Fm$\bar{3}$m TiN(100)/Pnma GdScO$_{3}$(001) stack | ML-r²SCAN+rVV10 (remark: this method failed a lab check) | work of interfacial separation: 1.67 J/m^2
film of Fm$\bar{3}$m Al(110) on Pna2$_{1}$ BeSiN$_{2}$(010) | ML-r²SCAN+rVV10 with HSE06 band edges (remark: this method failed a lab check) | E$_{c}$ − E$_{F}$ at the interface: 3.04 eV